# Output of a DFT surrogate

- Si0.0625Ge0.9375/Si0.21875Ge0.78125 heterojunction, coherently strained to (001)-oriented Si0.25Ge0.75: ML-HSE06 with spin–orbit coupling (remark: this method failed a lab check) electron barrier from Si0.0625Ge0.9375 into Si0.21875Ge0.78125 -0.02 eV
- Ca2O(SO4) [C2/m]: ML-HSE06 hybrid DFT predicted band gap 5.16 eV
- Bi [R-3m], dilute Sn solute: ML-r2SCAN+rVV10 dissolution energy from the elemental solute 0.24 eV
- Pt3In on diamond(110): ML-r2SCAN with HSE06 band edges (remark: this method failed a lab check) electron barrier height 4.10 eV
- Ca2Cu9Pd4WAu [R-3m]: ML-r2SCAN meta-GGA predicted band gap 0.00 eV
- ScRh2As2 [I4/mmm], (001) surface: an ML model of the study of adsorption in HSE06 (starting from r2SCAN's structures) HSE06 ΔE_ads(N) 0.12 eV
- Ca3Au in contact with amorphous Al2O3, with 7 O/nm² at the interface: ML-r2SCAN meta-GGA (remark: a learned potential made the glass; this method failed a lab check) effective work function 3.39 eV
- Li5Sr3CuSi3O12(100) slab [P21]: ML-r2SCAN meta-GGA ionization energy 3.58 eV
- CaCu3Sn4O12 [Im-3], O on Sn's site, in the growth that favours it most: ML-r2SCAN with HSE06 band edges (remark: further charges may be stable) defect formation enthalpy with the Fermi energy at midgap 6.55 eV
- HfPd2 [Cmcm], palladium–hafnium anti-site defect pair, charge: 0: ML-r2SCAN meta-GGA site-exchange energy for two neighboring atoms 1.90 eV
- MoMn in contact with amorphous SiO2: ML-r2SCAN meta-GGA (remark: a learned potential made the glass) ideal work of separation with unrelaxed surfaces 1.75 J/m²
- AgZn2BiS4 [I-42m], Bi on the Zn site: ML-r2SCAN with HSE06 band edges (remark: further charges may be stable) ε(+1/0) − E_v 1.39 eV
- La2Zr2O7 [C2/m], substitutional Al impurity at the Zr site: ML-r2SCAN with HSE06 band edges (remark: further charges may be stable) ε(0/-1) − E_v 1.21 eV
- MgGaO(SbO4) [P21/c], (110)-oriented surface, from the bulk band edges: ML-HSE06 hybrid DFT ionization energy 8.90 eV
- SrSc2O2 [Pmmn]: ML-r2SCAN meta-GGA bulk modulus K 46.4 GPa
- CaMg2Ni15Ge9 [P-3m1]: ML-r2SCAN meta-GGA intraband plasma energy at the r2SCAN level 3.71 eV
- Li2HoYTe4 [Ima2]: ML-r2SCAN meta-GGA ε_∞ (r2SCAN) 7.46
- A15 W(100)/Y2C(0001) interface: ML-r2SCAN+rVV10 (remark: this method failed a lab check) interfacial work of separation 3.47 J/m²
- PdSn3 on Si(001): ML-r2SCAN meta-GGA specific interfacial energy 0.69 J/m²
- PTaOx glass (P:Ta = 54:46): ML-r2SCAN+rVV10 (remark: a learned potential made the glass) ΔE_form -2.63 eV atom⁻¹
- 1L-MoSi2N4 in contact with Mo(111): ML-r2SCAN+rVV10 with HSE06 band edges (remark: this method failed a lab check) electron barrier height -0.05 eV
- WC on CdTe(001): ML-r2SCAN meta-GGA specific interfacial energy 2.64 J/m²
- Y3CTe2 [Immm]: ML-r2SCAN+rVV10 shear modulus of elasticity 48.4 GPa
- Sn–Ge–Te–S glass (10 at.% Sn, 14 at.% Ge, 30 at.% Te and 46 at.% S): ML-r2SCAN+rVV10 (remark: a learned potential made the glass) ΔE_form -0.16 eV atom⁻¹
- Al3GaSb4(210) slab [P-43m], from the bulk band edges: ML-HSE06 hybrid DFT ionization energy 4.91 eV
- SrCa3ZnO5 [Immm]: ML-r2SCAN meta-GGA predicted band gap 3.08 eV
- amorphous SiO2/HfO2 with a mixed-oxide dipole layer (50% Al, 50% Sc): ML-r2SCAN meta-GGA (remark: a learned potential made the glass; this method failed a lab check; the HfO2 is largely crystalline) gate threshold voltage shift -0.018 V
- LuS2 [C2/m]: ML-HSE06+D3 predicted band gap 2.53 eV
- amorphous SiO2/HfO2 with a mixed-oxide dipole layer (50% B, 50% Ti): ML-r2SCAN meta-GGA (remark: a learned potential made the glass; this method failed a lab check; the HfO2 is largely crystalline) gate threshold voltage shift -0.112 V
- Zr0.64Al0.36Ox glass: ML-r2SCAN with HSE06's shift (remark: a learned potential made the glass; this method failed a lab check) predicted Tauc gap 5.27 eV
- Au(110)/Cu(110) interface, coincidence cell 4: ML-r2SCAN+rVV10 (remark: this method failed a lab check) interfacial work of separation 3.02 J/m²
- Tl2CoBr4 [P21/m]: ML-r2SCAN+U+rVV10 predicted band gap 2.81 eV